Estimates, from a fitted model

For each compound: ML-estimated high-frequency relative permittivity; ML-estimated enthalpy of formation ΔH_f [eV/atom]
CuS2Zr (I-42d, No. 122) = 9.8 -1.28
Al3HoI12 = 3.90 -1.00
Nd3Yb4In3O15 = 3.99 -3.23
TbPbO3 = 5.3 -2.50
Co2S3O8 = 3.05 -1.34
NdTi2MnAsO5 = 8.1 -2.77
FBr = 3.67 -0.58